crystal & symmetry & method & result \\
\hline
K3LaTa2O8 & #164 & ML-r2SCAN & electronic permittivity 2.9 \\
BaCoPaO5 & #15 & ML-r²SCAN+U and HSE06 & electronic permittivity 4.1 \\
KBiO3 & #148 & ML-HSE06, on the structure from r²SCAN & electronic permittivity in HSE06 3.5 \\
NaTi2(TaO4)3 & R-3c & ML-r2SCAN & electronic permittivity by r2SCAN 4.7 \\
MgMo2O6 & #14 & ML-HSE06 & electronic permittivity 6.3 \\
K3B3O4(OH)4·2H2O & Cmc21 & ML-r2SCAN & electronic permittivity 2.3 \\
Cs2Nb4Tl2S2Cl2O17 & P-1 & ML-r2SCAN & electronic permittivity 3.5 \\
ZnIn2ZrN4 & #121 & ML-r2SCAN & electronic permittivity by r2SCAN 6.9 \\
Sc3Ga5O12 & Ia-3d & ML-r2SCAN & electronic permittivity by r2SCAN 4.1 \\
BaSi2O5 & #64 & ML-r²SCANh & electronic permittivity 3.1 \\
AgCuMgF6 & #163 & ML-HSE06 & electronic permittivity 5.7 \\
Sr3Ge2O7 & #139 & ML-r²SCANh & electronic permittivity 3.7 \\